Estimates, from a fitted model

# ML-estimated melting point [K]; ML-estimated mean atomic volume [Å³]
Dy26Al9Fe8: 1149, 24.0
CuF3Cs: 964, 16.98
PdTa7: 2376, 17.71
ScRe8: 2969, 15.27
In2CuSe3Br: 1073, 27.0
Eu2Te3: 1526, 32.5
I2O7 [C2/c]: 483, 14.37
Cs2Au2Se2.76Ba0.24: 914, 34.4
CrNiGe: 1302, 12.80
K3LaBr6: 895, 36.8
TiCdS3: 1234, 20.3
SrMg3: 907, 29.4
PbO1.868S0.1 [P4_2/mnm]: 1179, 15.35
CsBaCl3: 1071, 35.9
Eu3Te: 1542, 37.7
Ce5Sm2Cl9: 1205, 28.5
Mn2Fe: 1535, 12.07
K3SmBr6: 938, 36.6
NbFeAs: 1837, 14.31
CsICl4 [P2_1/c]: 488, 33.8
LaTl3Te6: 903, 33.9
Ag2ZrO3: 1489, 14.06
LiBiSe2 [Pna2_1]: 1076, 24.3
MnSiPd: 1324, 14.27
Sn2Sb2Te5: 813, 32.0
K2Bi3CuS6: 988, 25.8
TiCo2Pb: 1515, 14.56
Er2ZnS4 [R3m]: 1764, 23.3
Li3NdCl6: 808, 21.4
SrBi2: 1042, 33.4
europium(III) bromide (EuBr3): 879, 30.1
MgSi3Se7: 944, 26.2